Machine-learning estimates, not calculations

surrogate r2SCAN+rVV10 gives Fd-3m Bi2Ir2O7(111) on R-3m Y2C(0001) a work of separation of 5.2 J/m².

surrogate r2SCAN+rVV10 predicts that a Pd2B(010)/RuO2(110) junction has a work of separation of 2.5 J/m².

surrogate r2SCAN+rVV10 gives R-3c LaCuO3(01-12) on Pm-3m LaZn(100) a work of separation of 7.9 J/m².

surrogate r2SCAN+rVV10 predicts that a NbAs(103)/Sr2PdO3(001) junction (remark: this method failed a lab check: work of separation) has a work of separation of 0.7 J/m².

surrogate r2SCAN+rVV10 gives P63/mmc Hf(10-10) on Fm-3m Ag(110) a work of separation of 2.7 J/m².

surrogate r2SCAN+rVV10 predicts that a SrCaSi(100)/RbLaSe2(10-14) junction has a work of separation of 0.8 J/m².

surrogate r2SCAN+rVV10 predicts that a ThOTe(001)/PbZrO3(001) junction has a work of separation of 0.5 J/m².

surrogate r2SCAN+rVV10 gives P63/mmc LiNbO2(0001) on P63/mmc InGaO3(0001) a work of separation of 1.2 J/m².

surrogate r2SCAN+rVV10 predicts that a Co2B(101)/Ca(111) junction has a work of separation of 2.7 J/m².

surrogate r2SCAN+rVV10 predicts that a Zr9S2(001)/InI(010) junction (remark: this method failed a lab check: work of separation) has a work of separation of 2 J/m².

surrogate r2SCAN+rVV10 predicts that the Sn-terminated Zr2SnC(0001)–CuZn(110) interface (remark: this method has passed no lab check, and failed one on pairs that react) has a work of separation of 2.2 J/m².

surrogate r2SCAN+rVV10 predicts that a FeCo(110)/Ni3Ge(100) junction has a work of separation of 4.6 J/m².

surrogate r2SCAN+rVV10 gives a ZrCl2(0001)/BaSnO3(110) junction a work of separation of 0.4 J/m².

surrogate r2SCAN+rVV10 predicts that a Ge(100)/MgAl2Se4(0001) junction has a work of separation of 0.3 J/m².

surrogate r2SCAN+rVV10 predicts that a NdGa2(0001)/BiF3(101) junction (remark: this method failed a lab check: work of separation) has a work of separation of 3.7 J/m².

surrogate r2SCAN+rVV10 predicts that Fm-3m TiC(100) on Cmcm CaPtO3(010) (remark: this method failed a lab check: work of separation) has a work of separation of 1.8 J/m².

surrogate r2SCAN+rVV10 gives La(001) on CaSnO3(001) (orthorhombic perovskite structure) (remark: this method failed a lab check: a work of adhesion's change between two substrates) a work of separation of 3.2 J/m².

surrogate r2SCAN+rVV10 predicts that Ibam V6Si5(110) on Pm-3m LuPd(111) has a work of separation of 3.1 J/m².

surrogate r2SCAN+rVV10 gives a Sb(0001)/CaTe(100) junction (remark: this method failed a lab check: work of separation) a work of separation of 0.3 J/m².

surrogate r2SCAN+rVV10 predicts that a cubic C(111)/AlF3(0001) junction has a work of separation of 1 J/m².

surrogate r2SCAN+rVV10 predicts that a NbRu(101)/cubic GaN(110) junction (remark: this method failed a lab check: work of separation) has a work of separation of 4.4 J/m².

surrogate r2SCAN+rVV10 gives Pm-3m TbMg(111) on Pm-3m ZrRu(110) a work of separation of 2.8 J/m².

surrogate r2SCAN+rVV10 gives C2/c ZnSiO3(100) on Fddd Ag2SeO4(001) a work of separation of 1 J/m².

surrogate r2SCAN+rVV10 predicts that the AlF3(10−10)–V(110) interface (remark: this method failed a lab check: a work of adhesion's change between two substrates) has a work of separation of 1.4 J/m².